a Cs1 Ge1 N1 O1(1 0 0) slab in Pca21, orthorhombic was studied in ML-r²SCAN, where its ionization energy equals 3.10 eV.